According to ML-r2SCAN with spin–orbit coupling, CdRb4F6 (No. 167) has a band gap E_g including spin-orbit coupling (r2SCAN) of 5.3 eV. At the ML-r2SCAN with spin–orbit coupling level, Bi4Ti3P12Se36O6 (No. 60) shows a band gap E_g including spin-orbit coupling (r2SCAN) of 1.1 eV. According to ML-r2SCAN with spin–orbit coupling, C10H13Cl2NLi4 (No. 2) has a band gap E_g including spin-orbit coupling (r2SCAN) of 3.9 eV. According to ML-r2SCAN with spin–orbit coupling, Rh3NaRb2F12 (No. 166) has a band gap E_g including spin-orbit coupling (r2SCAN) of 1.5 eV. According to ML-r2SCAN with spin–orbit coupling, TlScGeS3 (P21/m) has a band gap E_g including spin-orbit coupling (r2SCAN) of 1.0 eV. At the ML-r2SCAN with spin–orbit coupling level, Sr2BiInO6 (P21/c) shows a band gap E_g including spin-orbit coupling (r2SCAN) of 1.5 eV. At the ML-r2SCAN with spin–orbit coupling level, C16H12Br2O2 (No. 2) shows a band gap E_g including spin-orbit coupling (r2SCAN) of 2.8 eV. At the ML-r2SCAN with spin–orbit coupling level, Ge23H32O6 (P1) shows a band gap E_g including spin-orbit coupling (r2SCAN) of 2.6 eV. According to ML-r2SCAN with spin–orbit coupling, ZnBrCl (No. 65) has a band gap E_g including spin-orbit coupling (r2SCAN) of 4.0 eV. According to ML-r2SCAN with spin–orbit coupling, ScOCl (No. 59) has a band gap E_g including spin-orbit coupling (r2SCAN) of 4.9 eV. According to ML-r2SCAN with spin–orbit coupling, InAlLi6BaO7 (No. 43) has a band gap E_g including spin-orbit coupling (r2SCAN) of 4.0 eV. At the ML-r2SCAN with spin–orbit coupling level, ordered WTe0.5Se1.5 (No. 156) shows a band gap E_g including spin-orbit coupling (r2SCAN) of 0.8 eV. At the ML-r2SCAN with spin–orbit coupling level, Nb3SeI4Br3 (No. 156) shows a band gap E_g including spin-orbit coupling (r2SCAN) of 0.8 eV. At the ML-r2SCAN with spin–orbit coupling level, ordered Rb0.75Li0.25H (No. 65) shows a band gap E_g including spin-orbit coupling (r2SCAN) of 3.4 eV. According to ML-r2SCAN with spin–orbit coupling, In2CaSi3Se6S6 (No. 5) has a band gap E_g including spin-orbit coupling (r2SCAN) of 2.0 eV. At the ML-r2SCAN with spin–orbit coupling level, HfBaBr6 (No. 47) shows a band gap E_g including spin-orbit coupling (r2SCAN) of 3.0 eV. According to ML-r2SCAN with spin–orbit coupling, BeZn3S4 (No. 215) has a band gap E_g including spin-orbit coupling (r2SCAN) of 3.4 eV. At the ML-r2SCAN with spin–orbit coupling level, Li2LaNpS6 (R-3) shows a band gap E_g including spin-orbit coupling (r2SCAN) of 0.6 eV. At the ML-r2SCAN with spin–orbit coupling level, Ba3TeSe2 (No. 164) shows a band gap E_g including spin-orbit coupling (r2SCAN) of 1.8 eV. According to ML-r2SCAN with spin–orbit coupling, CuMg2S3 (No. 43) has a band gap E_g including spin-orbit coupling (r2SCAN) of 0.4 eV. At the ML-r2SCAN with spin–orbit coupling level, KSeOF3 (No. 4) shows a band gap E_g including spin-orbit coupling (r2SCAN) of 5.2 eV. According to ML-r2SCAN with spin–orbit coupling, TcSrH9 (No. 9) has a band gap E_g including spin-orbit coupling (r2SCAN) of 3.9 eV. According to ML-r2SCAN with spin–orbit coupling, Cu3GaAl8O15 (P-6c2) has a band gap E_g including spin-orbit coupling (r2SCAN) of 2.5 eV. At the ML-r2SCAN with spin–orbit coupling level, CdBe2NaKO4 (No. 8) shows a band gap E_g including spin-orbit coupling (r2SCAN) of 2.7 eV.